{"formula": "Y5Si3/N-terminated diamond(111) Schottky contact", "xc": "ML-DFT-r2SCAN", "interfacial energy [J/m^2]": 3.8}